Estimates for ideal, clean interfaces

ML-predicted r2SCAN+rVV10 run on Ta2AlC(0001) (P63/mmc) on ScNi2(100) (Fd-3m) finished: work of interfacial separation = 4.5 J/m²
ML-predicted r2SCAN+rVV10 run on Ni3P(110) (I-4) on RbNdSe2(10-14) (R-3m) (remark: this method failed a lab check: work of separation) finished: work of interfacial separation = 0.9 J/m²
ML-predicted r2SCAN+rVV10 run on Mg(10-10) (P63/mmc) on ZrMo2(111) (Fd-3m) finished: work of interfacial separation = 3.3 J/m²
ML-predicted r2SCAN+rVV10 run on PdGa(100) (P213) on PbSe(100) (Fm-3m) (remark: this method failed a lab check: work of separation) finished: work of interfacial separation = 0.9 J/m²
ML-predicted r2SCAN+rVV10 run on TbAs(100) (Fm-3m) on SrN6(001) (Fddd) (remark: this method failed a lab check: work of separation) finished: work of interfacial separation = 0.6 J/m²
ML-predicted r2SCAN+rVV10 run on Im-3m Ir3Ge7(110) on F-43m TiPtGe(110) (remark: this method failed a lab check: work of separation) finished: work of interfacial separation = 3 J/m²
ML-predicted r2SCAN+rVV10 run on Pa(110) (I4/mmm) on Li2AgSb(100) (F-43m) (remark: this method failed a lab check: work of separation) finished: work of interfacial separation = 2.2 J/m²
ML-predicted r2SCAN+rVV10 run on Be(0001) on top of FeSi-structured RhSi(110) (remark: this method has passed no lab check, and failed one on pairs that react) finished: work of separation (WoS) = 2.6 J/m²
ML-predicted r2SCAN+rVV10 run on Ca2Ta2O7(100) (Fd-3m) on Sr3GeO(010) (Pnma) finished: work of interfacial separation = 2.5 J/m²
ML-predicted r2SCAN+rVV10 run on AgGaSe2(101) (I-42d) on CdSnP2(101) (I-42d) finished: work of interfacial separation = 0.8 J/m²
ML-predicted r2SCAN+rVV10 run on Ga(010) on top of S-terminated 211 MAX-structured Ti2SC(0001) (remark: this method has passed no lab check, and failed one on pairs that react) finished: work of separation (WoS) = 1.4 J/m²
ML-predicted r2SCAN+rVV10 run on KNdTe2(10-11) (R-3m) on La2Pd2O5(100) (P42/m) finished: work of interfacial separation = 0.9 J/m²
ML-predicted r2SCAN+rVV10 run on Fe(110) on HfO2(110) (polar orthorhombic hafnia structure) (remark: this method failed a lab check: a work of adhesion's change between two substrates) finished: work of separation (WoS) = 2.2 J/m²
ML-predicted r2SCAN+rVV10 run on Nd2O2S(0001) (P-3m1) on Ba2ZnAs2(110) (Ibam) finished: work of interfacial separation = 0.4 J/m²
ML-predicted r2SCAN+rVV10 run on WSi2(001) (I4/mmm) on AgBr(110) (Fm-3m) (remark: this method failed a lab check: work of separation) finished: work of interfacial separation = 1.2 J/m²
ML-predicted r2SCAN+rVV10 run on CuAlSe2(101) (I-42d) on TiS3(001) (P21/m) finished: work of interfacial separation = 0.3 J/m²